# Predictions of a model fitted to DFT (not simulated directly)

formula	functional	remark	result
R-3c AlF3 (10-14)/Pnma SrHfO3 (101) junction	ML-r2SCAN+rVV10 with HSE06 band edges	-	VBM of AlF3 relative to SrHfO3 -4.0 eV
I-42m Ag2ZnSnS4 (001)/Cmc2_1 Sr2Nb2O7 (010) junction	ML-r2SCAN+rVV10 with HSE06 band edges	-	VBM of Ag2ZnSnS4 relative to Sr2Nb2O7 2.3 eV
P31c Si3N4 (10-10)/R-3m CsICl2 (01-12) junction	ML-r2SCAN+rVV10 with HSE06 band edges	-	VBM of Si3N4 relative to CsICl2 -0.3 eV
P31c Si3N4 (10-10)/Pnma LaGaO3 (001) junction, lattice match 4	ML-r2SCAN+rVV10 with HSE06 band edges	-	VBM of Si3N4 relative to LaGaO3 2.2 eV
Fm-3m NaBr(110) on P63/mmc CuScO2(11-20)	ML-r2SCAN+rVV10 with HSE06 band edges	-	VBM of NaBr relative to CuScO2 -1.7 eV
Pbca HfO2(011) on Cmce FeSi2(201)	ML-r2SCAN+rVV10 with HSE06 band edges	-	VBM of HfO2 relative to FeSi2 -3.7 eV
Fm-3m NaCl (100)/P4_2/mnm SnO2 (110) junction	ML-r2SCAN+rVV10 with HSE06 band edges	-	VBM of NaCl relative to SnO2 0.0 eV
Fm-3m TmN (100)/P2_1/m V2O5 (001) junction	ML-r2SCAN+rVV10 with HSE06 band edges	4f levels left out	VBM of TmN relative to V2O5 2.1 eV
F-43m BAs (110)/P6_3/mmc InGaO3 (11-20) junction	ML-r2SCAN+rVV10 with HSE06 band edges	-	VBM of BAs relative to InGaO3 3.0 eV
F-43m SiGe (110)/P6_3/mmc InSe (0001) junction	ML-r2SCAN+rVV10 with HSE06 band edges	-	VBM of SiGe relative to InSe 0.6 eV
P-4m2 AlGaAs2 (001) [zincblende (100)]/P4/nmm WO3 (001) junction	ML-r2SCAN+rVV10 with HSE06 band edges	-	VBM of AlGaAs2 relative to WO3 2.1 eV
P-3m1 La2O2S(01-11) on R-3c AlF3(0001)	ML-r2SCAN+rVV10 with HSE06 band edges	-	VBM of La2O2S relative to AlF3 5.6 eV
P-43m Cu3TaS4 (110)/P6_3/mmc MoTe2 (0001) junction	ML-r2SCAN+rVV10 with HSE06 band edges	-	VBM of Cu3TaS4 relative to MoTe2 0.0 eV
P-3m1 CaCd2Sb2 (0001)/I4_122 CdAs2 (100) junction	ML-r2SCAN+rVV10 with HSE06 band edges	-	VBM of CaCd2Sb2 relative to CdAs2 0.6 eV
Fm-3m CaTe (100)/Pm-3m TlCl (110) junction	ML-r2SCAN+rVV10 with HSE06 band edges	-	VBM of CaTe relative to TlCl 1.6 eV
Fm-3m KBr (110)/P4_2/nmc HfO2 (100) junction, lattice match 2	ML-r2SCAN+rVV10 with HSE06 band edges	-	VBM of KBr relative to HfO2 0.3 eV
P-31m CaSb2O6 (10-11)/F-43m BAs (110) junction	ML-r2SCAN+rVV10 with HSE06 band edges	-	VBM of CaSb2O6 relative to BAs -3.8 eV
Pnma Li3PO4 (110)/Pna2_1 MgGeN2 (120) junction, lattice match 2	ML-r2SCAN+rVV10 with HSE06 band edges	-	VBM of Li3PO4 relative to MgGeN2 -2.3 eV
Fm-3m LiCl (100)/P-31m BaSb2O6 (10-11) junction	ML-r2SCAN+rVV10 with HSE06 band edges	-	VBM of LiCl relative to BaSb2O6 0.6 eV
Pnma LaBO3 (101)/R-3m RbLaO2 (10-14) junction, lattice match 2	ML-r2SCAN+rVV10 with HSE06 band edges	-	VBM of LaBO3 relative to RbLaO2 -1.2 eV
P-4m2 Ga2AsP (001) [zincblende (100)]/Pnma CaSnO3 (001) junction	ML-r2SCAN+rVV10 with HSE06 band edges	-	VBM of Ga2AsP relative to CaSnO3 3.3 eV
R-3m CuInO2(11-20) on Pm-3m BaSnO3(100)	ML-r2SCAN+rVV10 with HSE06 band edges	-	VBM of CuInO2 relative to BaSnO3 1.9 eV
Fm-3m BaS (100)/P4/nmm LuSF (001) junction, lattice match 2	ML-r2SCAN+rVV10 with HSE06 band edges	-	VBM of BaS relative to LuSF 1.4 eV
F-43m ScAuSn (110)/Fd-3m MgAl2O4 (110) junction	ML-r2SCAN+rVV10 with HSE06 band edges	-	VBM of ScAuSn relative to MgAl2O4 4.5 eV